{"compound": "tetragonal TiAsMn2", "space_group": "P4/mmm", "method": "ML-r2SCAN", "sunlight absorbed by an opaque piece [%]": 43.7}
{"compound": "orthorhombic Pd2Ba", "space_group": "Pnma", "method": "ML-r2SCAN", "sunlight absorbed by an opaque piece [%]": 52.7}
{"compound": "tetragonal PtZrNb2", "space_group": "P4/mmm", "method": "ML-r2SCAN", "sunlight absorbed by an opaque piece [%]": 32.7}
{"compound": "orthorhombic Al3ZnNb12", "space_group": "Pmmm", "method": "ML-r2SCAN", "sunlight absorbed by an opaque piece [%]": 35.6}